Estimated by a model fitted to DFT

- 2H-WSe2, In–Cl complex (In_W–Cl_Se): ML-estimated HSE06 association energy (neutral pair from neutral constituents, > 0 is attractive) 2.09 eV
- HfZrO4 (Pc), O–As complex (O_i–As_O), long-range-ordered alloy: surrogate HSE06 association energy (neutral pair from neutral constituents, > 0 is attractive) 2.31 eV
- Si, Ga–Cl complex (Ga_Si–Cl_Si): ML-estimated HSE06 association energy (E_F = E_v + E_g/2, > 0 is attractive) 1.76 eV
- AlAs, vacancy–Al complex (Va_As–Al_As): estimated HSE06 association energy ((Al_As-Va_As)••• from Al_As× + Va_As•••, > 0 is attractive) 0.38 eV
- rutile GeO2 (P4_2/mnm), Ni–W complex (Ni_i–W_Ge): ML-HSE06 association energy ((W_Ge-Ni_i)× from W_Ge× + Ni_i×, > 0 is attractive) 0.64 eV
- alpha-quartz SiO2, C–Sr complex (C_i–Sr_Si): surrogate HSE06 association energy (neutral pair from neutral constituents, > 0 is attractive) 4.96 eV
- CuAu-I ordered InGaAs2 (P-4m2), B on In's site next to Y on Ga's site, an ordered alloy: ML-predicted HSE06 association energy (p-type limit, E_F = E_v, > 0 is attractive) 0.31 eV
- GaN, Be–Nb complex (Be_i–Nb_Ga): ML-estimated HSE06 association energy ((Nb_Ga-Be_i)• from Nb_Ga× + Be_i•• + e⁻, > 0 is attractive) 0.81 eV